Estimates, from a fitted model

For each compound: ML-estimated band gap [eV]; ML-estimated Debye temperature Θ_D [K]; ML-estimated Young's modulus [GPa]; ML-estimated linear coefficient of thermal expansion [10⁻⁶/K]; ML-estimated melting point [kelvin]
Ga1.98Ge0.02SiPbSe6 is 2.18 194 45.3 10.5 1058
Ca3Ta8Al3NO26 is 3.91 476 220 5.7 1891
BaSnBi2Se6 is 0.71 172 42.8 13.9 1094
KSmCdSe3 is 2.43 184 41.4 17.9 1325
K1.8Na0.2Mo2H4C4O15 is 3.01 322 38.2 24.2 746
Ga0.832In0.168As0.1Sb0.9 is 0.56 258 76 6.6 917
RbLiTe is 3.01 184 27.5 31.5 1072
NaGaI4O12 (space group P-1) is 4.20 249 48.7 26.4 741
Na4Zn2Cu3Pd9O16 is 1.17 335 104 11.5 1363
In0.78Ga1.22O3 is 3.67 505 214 6.7 2026
SnIr2S2.5O2.5 is 1.32 293 136 7.2 1486
InP0.99Bi0.01 is 1.29 296 84 4.6 1272
Tl0.93In0.9Sn0.07Se2 is 1.56 149 34.9 8.7 982
Eu3O3.8Al0.2 is 1.79 343 129 13.5 2096
CaBeSO is 4.76 499 111 10.3 1769
VAg0.8Na0.2I2O8 is 2.21 265 53 18.9 753